Neural-network predictions for known or invented materials (not calculations)

Ir3MgO6 [Cmmm] | ML-r²SCAN | formation energy with spin-orbit coupling -1.1 eV/atom